# Properties predicted by machine learning for real and hypothetical materials (not simulated directly)

Within ML-r2SCAN+rVV10, non-crystalline SiAlOxNy (Si:Al = 93:7, O:N = 84:16) (remark: a learned potential made the glass) is found to have a Young's modulus of elasticity of 95 GPa.

Within ML-r2SCAN+rVV10, non-crystalline In0.7Ga0.3O1.5 (remark: a learned potential made the glass) is found to have a Young's modulus of elasticity of 110 GPa.

lithium indium telluride (I-42d) was studied in ML-DFT-HSE06, where its high-frequency relative permittivity equals 6.16.

Within ML-DFT-r2SCAN, AlRu5Mo2B2 (P4/mbm) is found to have an ω_p of 3.22 eV.

NaSeO2 (P63/mmc) was studied in ML-DD-r2SCANH with spin-orbit coupling, where its estimated E_gap equals 4.18 eV.

The (11-21) facet of Ti3Fe (P63/mmc) was studied in ML-DFT-r2SCAN, where its surface energy per unit area equals 2.10 J/m².

Within ML-DFT-r2SCAN, PaNa4Se4 (C2/m) is found to have a m_e* of 10.4 m_0.

Within ML-r2SCAN+U, FeTb2AsO7 (Imma) is found to have a shear modulus G of 107 GPa.

the ScAl3N4(010) [wurtzite (11-20)]/strontium molybdate (001) heterointerface, coincidence cell 2 was studied in ML-r2SCAN+rVV10 with HSE06 band edges, where its hole barrier from ScAl3N4 into SrMoO4 equals 2.01 eV.

Sn6Sc10N (P-31m) was studied in ML-DFT-PBEsol, where its ρ(300 K) equals 104 micro-ohm cm.

Within ML-DFT-r2SCAN, the (0001) surface of BiNiNpO6 (P-31c) (from the bulk band edges) is found to have an ionization potential (IP) of 5.47 eV.

Within ML-HSE06+SOC, AlAs/In0.125Al0.4375Ga0.4375P on GaAs(110) (remark: this method failed a lab check) is found to have an electron barrier from AlAs into In0.125Al0.4375Ga0.4375P of 0.02 eV.

Within ML-DFT-HSE06, the (123) surface of Li2ZnO2 (Immm) (from the bulk band edges) is found to have an ionization potential (IP) of 5.72 eV.

amorphous Ta16Ge19As58Te7 was studied in ML-r2SCAN with HSE06's shift (remark: a learned potential made the glass; this method failed a lab check), where its estimated optical band gap E_g from the Tauc plot equals 1.19 eV.

Within ML-r2SCAN+rVV10, a neutral Zn-site vacancy (VZn) in Zn2Li3CsSe3S (Pbcn) (Zn-rich chemical potentials) is found to have an energy of formation of 3.24 eV.

A dilute Zn solute in Ir (Im-3m) was studied in ML-DFT-r2SCAN, where its heat of solution with respect to the pure elemental solute equals -0.24 eV.

Within ML-DFT-r2SCAN, Al4Pd2Au5 (Pbam) is found to have an estimated E_gap of 0.00 eV.

InGe3N5 (Cc) was studied in ML-DFT-r2SCAN, where its ΔE_f equals -0.07 eV/atom.

Within ML-DD-RSH-CAM, C on O's site in CuMgTaO4 (Cmcm) (remark: further charges may be stable) is found to have a trap level E_t − E_v (0/1-) of 2.31 eV.

Within ML-DFT-r2SCAN, IrNiMn2 (I-4m2) is found to have an ω_p of 3.40 eV.

Within ML-HSE06 on a learned potential's paths, Ca migration by the vacancy mechanism in Ca3Ga2O6 (I4/mmm) (charge: 2, path: the easiest) is found to have a diffusion energy barrier of 0.67 eV.

Within ML-DFT-r2SCAN, PdPb (P63/mmc) is found to have an ω_p of 6.93 eV.

Within ML-r2SCAN+rVV10 with HSE06 band edges, the nickel(100)/monolayer platinum disulfide contact (remark: this method failed a lab check) is found to have an n-SBH of 1.25 eV.

Within ML-DFT-r2SCAN, PdGa2K4O7 (R3) (remark: without LO-TO splitting) is found to have a highest optical phonon frequency at Γ of 721 1/cm.